Fe3Rh4O6F6 [R3m] was studied in ML-HSE, where its refractive index equals 2.17.
Within ML-r²SCAN+U and HSE06, monoclinic MnSc2VO6 [P21/c, #14] is found to have a refractive index of 2.30.
monoclinic HfAlO4 [P2/c, #13] was studied in ML-HSE06, on the structure from r²SCAN+U, of the electrons alone, at long wavelengths, where its refractive index equals 2.01.
Within ML-r²SCAN, RbHf3Ga3AsF25 [C2/c] is found to have a refractive index of 1.472.
Within ML-r²SCAN, orthorhombic SrPbSi2O7 [Cmcm, #63] is found to have a refractive index of 1.81.
Within ML-r²SCAN, of the electrons alone, at long wavelengths, argyrodite-type Ag7TaS6 [Pc, #7] is found to have a refractive index of 2.84.
NiAl2S3 [Cmc21] was studied in ML-r²SCANh, of the electrons alone, at long wavelengths, where its refractive index equals 2.57.
Within ML-r²SCAN, of the electrons alone, at long wavelengths, Zr3GeO8 [P-1] is found to have a refractive index of 2.15.
Ti2MnCd4Cu2O11 [C2] was studied in ML-HSE, where its refractive index equals 2.23.
hexagonal Ba3SnRuTeO9 [P63mc, #186] was studied in ML-HSE, where its refractive index equals 2.20.
triclinic Mn3PaO6 [P1, #1] was studied in ML-HSE06, on the structure from r²SCAN, of the electrons alone, at long wavelengths, where its refractive index equals 2.19.
monoclinic LaNbO4 [C2/c, #15] was studied in ML-r²SCAN, where its refractive index equals 2.10.